Surrogate-model predictions for real and hypothetical materials:

ML-r2SCAN, from the Fermi surface run on cubic Mg₃Hf₂Al₁₈ in Fd3̄m, #227 finished: average plasma frequency = 3.05 eV
ML-r2SCAN run on monoclinic Fe₈VY₂ in C2/m, #12 finished: ω_p = 2.77 eV
ML-r2SCAN run on LaZnOs2B2 in Cmmm finished: ω_p = 3.82 eV
ML-r2SCAN run on Hf6PdAl in P-6m2 finished: ω_p = 2.54 eV
ML-r2SCAN, from the Fermi surface run on cubic Ta₃Co₂Si in Fd3̄m, #227 finished: average plasma frequency = 1.63 eV
ML-r2SCAN run on monoclinic Ti₃MnAl₂In₂ in C2/m, #12 finished: ω_p = 2.16 eV
ML-r2SCAN, from the Fermi surface run on hexagonal Zr₂Ca in P6₃/mmc, #194 finished: average plasma frequency = 2.72 eV
ML-r2SCAN run on orthorhombic LaZnSiSb in Cmmm, #65 finished: ω_p = 3.81 eV